Neither calculated nor measured, every value below is a machine-learned model's estimate of what the named method would find. Some random noise has been added.

For the interfacial work of separation for a film of Sn(100) on AlF₃(011̄2) with a sheet density of 1.1e15 hydrogen atoms per cm² at the interface (remark: this method failed a lab check: a work of adhesion's change between two substrates), the ML-estimated r2SCAN+rVV10 value is about 0.2 J/m².
With exchange and correlation described by ML-estimated HSE06, the pairing energy for neutral defects (isolated defects minus complex) for Cu_Ge–Mn_i in α-Ge is 2.30 eV.
Property: film-substrate work of separation (including relaxation, with the impurity remaining on the surface where it is more stable); system: Ni(111) on rock salt-structured TaN(001) with sulfur at 0.17 monolayer coverage where the two meet (remark: not checked against measurements); ML-estimated r2SCAN value: about 2.0 J/m².
The ML-estimated HSE06 value of the binding energy Eb for neutral defects (positive means attraction) for the Ru–Bi complex (Ru_Ge–Bi_Ge) in zinc-blende SiGe (F-43m, no. 216, an ordered alloy) is about 1.3 eV.
In the case of a pair made of Mo at a substitutional site and Hf in an interstitial position (Mo_Ge–Hf_i) in Ge, the binding energy (neutral pair from neutral constituents, isolated defects minus complex) from ML-estimated HSE06 is 2.26 eV.
The predicted relaxed separation work (lower of the values for leaving the impurity on the film or on the substrate) for Cu(111)/β-gallia-structured Ga₂O₃(100) with boron at an areal density of 9.5 nm^-2 between film and substrate (remark: not checked against measurements), using ML-estimated r2SCAN, is about 0.8 J/m².
Using ML-estimated r2SCAN, we find that the bulk-to-interface segregation energy for nitrogen occupying one Si site at the interface of Si(110) with an overlayer of Ta₅B₆ (relaxed from COD 1511648) (remark: an idealized interface) is -2.15 eV.
The predicted total binding energy for a single B2SnV defect in diamond-cubic Ge (Fd-3m) (remark: all defects neutral), using ML-estimated HSE06, is 1.2 eV.
When a complex of a Cu substitutional on W and a Ge substitutional on W (Cu_W–Ge_W) in 2H-WSe₂ is treated with ML-estimated HSE06, the pairing energy for neutral pair from neutral constituents (positive means attraction) is 0.9 eV.
With exchange and correlation described by ML-estimated HSE06, the binding energy (neutral pair from neutral constituents, positive if bound) for the F-Y pair (FSi–YSi) in Si is about 3.8 eV.
[ML-estimated HSE06] The binding energy for neutral pair from neutral constituents (isolated defects minus complex) for a pair made of interstitial Cu and a Cu atom occupying a Be lattice site in wurtzite BeO is 6.5 eV.
At the ML-estimated HSE06 level, the binding energy for neutral defects (positive means attraction) for an oxygen–copper defect pair (O_{i}–Cu_{i}) in A-La2O3 is 3.3 eV.
Note that the ML-estimated r2SCAN relaxed work of separation for RuB₂(110) covered first with 6.8 atoms of fluorine per square nanometre and then with Sb(0001) (remark: not checked against measurements) is 0.0 J/m².
